{"formula": "amorphous Sc-Ge (41 at.% Ge, balance Sc)", "xc": "ML-r2SCAN+rVV10", "remark": "a learned potential made the glass", "mass density (ρ) [g/cm³]": 4.12}